Output of a DFT surrogate:

Calculations on a-C92Lu8 (2.369 g/cc) with ML-r2SCAN+rVV10 (remark: a learned potential made the glass) yield a Young's modulus (Y) of 271 GPa. With ML-r2SCAN+rVV10, we obtain for a-ZrO2-Nb2O5-HfO2-Al2O3 (21.8 mol% HfO2, 19.2 mol% Nb2O5 and 9 mol% Al2O3, balance ZrO2) (remark: a learned potential made the glass) a Young's modulus (Y) of 120 GPa. Calculations on a-Ta2O5-ZrO2-SiO2-Al2O3 (36 mol% SiO2, 19.9 mol% Ta2O5 and 4.3 mol% Al2O3, balance ZrO2) with ML-r2SCAN+rVV10 (remark: a learned potential made the glass) yield a Young's modulus (Y) of 91 GPa. Calculations on amorphous Si71Al16B13 oxide with ML-r2SCAN+rVV10 (remark: a learned potential made the glass) yield a Young's modulus (Y) of 64 GPa. Calculations on a-Ta2O5-ZrO2-In2O3 (34.7 mol% ZrO2 and 5.8 mol% In2O3, balance Ta2O5) with ML-r2SCAN+rVV10 (remark: a learned potential made the glass) yield a Young's modulus (Y) of 100 GPa. Calculations on a-Sb56Te37Y7 with ML-r2SCAN+rVV10 (remark: a learned potential made the glass) yield a Young's modulus (Y) of 26.2 GPa. Calculations on a-Ge38Se35As23Sb4 with ML-r2SCAN+rVV10 (remark: a learned potential made the glass) yield a Young's modulus (Y) of 32.9 GPa. Calculations on a-SiO2-Y2O3-BaO-ZrO2 (19 mol% Y2O3, 17.9 mol% BaO and 15.5 mol% ZrO2, balance SiO2) with ML-r2SCAN+rVV10 (remark: a learned potential made the glass) yield a Young's modulus (Y) of 81 GPa.